# Properties predicted by machine learning

PbCd(YO3)2 (C2)
functional: ML-HSE06
formation energy per atom: -2.29 eV per atom

Rb2Mg2SnTe4 (C2/m)
functional: ML-r2SCAN+rVV10
formation energy per atom: -0.98 eV per atom

Mg5Pt2Bi2 (Cmce)
functional: ML-PBEsol
formation energy per atom: -0.44 eV per atom

RbSbO(SO4) (I-4)
functional: ML-r2SCAN
formation energy per atom: -1.63 eV per atom

ordered LuI0.5Br2.5 (R3m)
functional: ML-r2SCAN
formation energy per atom: -1.95 eV per atom

Cr2WO4I4 (P312)
functional: ML-r2SCAN+U
formation energy per atom: -1.42 eV per atom

ZrSc2Bi6Ir3 (P4/mmm)
functional: ML-r2SCAN
formation energy per atom: -0.35 eV per atom

Ta6Si2Ge3O25 (C2/c)
functional: ML-r2SCAN+rVV10
formation energy per atom: -2.81 eV per atom